Estimated by a model fitted to DFT

ML-r²SCAN+rVV10 predicts that monoclinic HgCdO2(11-1) covered by monoclinic scandium niobate (010) has a work per unit area to separate the interface into two free surfaces of 1.1 J/m2. ML-r²SCAN+rVV10 predicts that Cmcm YSi(010) on P42/mnm SnO2(110) (remark: this method failed a lab check: work of separation) has a work per unit area to separate the interface into two free surfaces of 2.5 J/m2. ML-r²SCAN+rVV10 predicts that monoclinic aluminum niobate (110) covered by α-Pa(101) (remark: this method failed a lab check: work of separation) has a work per unit area to separate the interface into two free surfaces of 2.7 J/m2. ML-r²SCAN+rVV10 predicts that cubic silicon(111) covered by rhombohedral bismuth(01-15) (remark: this method failed a lab check: work of separation) has a work per unit area to separate the interface into two free surfaces of 1.6 J/m2. ML-r²SCAN+rVV10 predicts that hexagonal magnesium(0001) covered by monoclinic niobium ditelluride (20-1) has a work per unit area to separate the interface into two free surfaces of 0.8 J/m2. ML-r²SCAN+rVV10 predicts that cubic Sc3InN(110) covered by tetragonal Ti3Ge(110) has a work per unit area to separate the interface into two free surfaces of 2.2 J/m2. ML-r²SCAN+rVV10 predicts that hexagonal zirconium(10-10) covered by hexagonal tungsten carbide (11-20) has a work per unit area to separate the interface into two free surfaces of 5.7 J/m2. ML-r²SCAN+rVV10 gives AlB2-type yttrium disilicide (11-20) covered by tetragonal pentaniobium trisilicide (110) a work per unit area to separate the interface into two free surfaces of 3.3 J/m2.